Estimates, from a fitted model

# ML-estimated Debye temperature [K]; ML-estimated volume per atom [Å³]
Pd2SbZr: 200 17.6
Pr0.588Nd0.392B0.81Te1.21 (No. 129): 230 24
FeIr5Se7: 230 18.5
PrCrCuTe3 (No. 63): 210 25
LuCo2B2C: 420 10.5
Tm2ScAg3Ge3: 310 19.3
LuCuP2: 300 16.4
GaSe8Ti4: 280 21
NbBr3.96Cl0.04 (C2/m): 140 29
Zr2Ni0.61Fe0.39: 230 18.7
YInCo2: 290 17.9
LaAl13: 440 18.5
ScBIr (No. 43): 370 13.5
BeRe3SiP6: 510 14.1
ZnSiF6: 420 11.4
Cr0.4Ru0.6: 430 13.2